Estimated by a model fitted to DFT

Formula	Theory	Remark	Work of separation [J/m²]
Nb2GaC(0001) on MgBr2(0001)	ML-predicted r²SCAN+rVV10	this method failed a lab check: work of separation	0.27
ErAs(100) on Y3Ge4(001)	ML-predicted r²SCAN+rVV10	-	1.29
Ba2ZnSb2(010) on Ba2ZrS4(001)	ML-predicted r²SCAN+rVV10	-	0.89
PtSe2(0001) on WB(112)	ML-predicted r²SCAN+rVV10	-	1.15